# Surrogate-model predictions for real and hypothetical materials

When Nb substituting for Zr in ordered Zr0.75Ti0.25O2 (I-42m) is calculated with ML-HSE06 hybrid DFT (remark: further charges may be stable), the trap level Et − Ev (+1/0) is 3.87 eV. When Rh vacancy in RhGeS (P21/c) is calculated with ML-r²SCAN with HSE06 band edges (remark: further charges may be stable), the trap level Et − Ev (+1/0) is 0.32 eV. When S vacancy in Y4Te2Se3S (I4/mmm) is calculated with ML-HSE06 hybrid DFT (remark: further charges may be stable), the trap level Et − Ev (+1/0) is 1.04 eV. We ran ML-HSE06 hybrid DFT on Se substituting for As in Ba3Si2As4 (C2/c) (remark: further charges may be stable) and found that its trap level Et − Ev (+1/0) is 1.33 eV. When H at an interstitial site in ordered Sn0.5Ge0.5O2 (Cmmm) is calculated with ML-r²SCAN with HSE06 band edges (remark: further charges may be stable), the trap level Et − Ev (+1/0) is 2.94 eV. When a native Cu interstitial in Ag2CuTaS4 (P-42m) is calculated with ML-r²SCAN+rVV10 with HSE06 band edges (remark: further charges may be stable), the trap level Et − Ev (+1/0) is 1.87 eV. When Sr substituting for Ag in Ag2MgGeSe3S (Cm) is calculated with ML-r²SCAN with HSE06 band edges (remark: further charges may be stable), the trap level Et − Ev (+1/0) is 1.32 eV. When P substituting for S in SrS (Fm-3m) is calculated with ML-HSE06 hybrid DFT (remark: further charges may be stable), the trap level Et − Ev (+1/0) is 0.62 eV. We ran ML-HSE06 hybrid DFT on a missing Te atom in MgTlV2Te2F9 (P2_1/c) (remark: further charges may be stable) and found that its trap level Et − Ev (+1/0) is 0.83 eV. When Br substituting for Se in WSeS (P-6m2) is calculated with ML-DD-RSH-CAM (remark: further charges may be stable), the trap level Et − Ev (+1/0) is 1.12 eV. We ran ML-r²SCAN with HSE06 band edges on Ni substituting for Cu in C4H6CuN3 (I-42d) (remark: further charges may be stable) and found that its trap level Et − Ev (+1/0) is 1.19 eV. When a S antisite on the Ce site in CeErS3 (P2_1/m) is calculated with ML-r²SCAN with HSE06 band edges (remark: further charges may be stable; 4f levels left out), the trap level Et − Ev (+1/0) is 0.44 eV. We ran ML-r²SCAN with HSE06 band edges on vanadium substituting for Hf in Mg4HfN4 (P-1) (remark: further charges may be stable) and found that its trap level Et − Ev (+1/0) is 2.07 eV. When a Se antisite on the Si site in Sr2SiSe4 (Ama2) is calculated with ML-r²SCAN+rVV10 with HSE06 band edges (remark: further charges may be stable), the trap level Et − Ev (+1/0) is 0.98 eV. We ran ML-r²SCAN with HSE06 band edges on C on N's site in In2AlN3 (Cmc21) (remark: further charges may be stable) and found that its trap level Et − Ev (+1/0) is 0.56 eV. We ran ML-r²SCAN with HSE06 band edges on a missing Ca atom in K2CaO2 (Pbcn) (remark: further charges may be stable) and found that its trap level Et − Ev (+1/0) is 0.80 eV.